Estimated by a model fitted to DFT

Calculations on R-3m KNdTe2(10-11) on P4/mmm K2PtCl4(201) with ML-r²SCAN+rVV10 yield a work of separation of 0.28 J/m².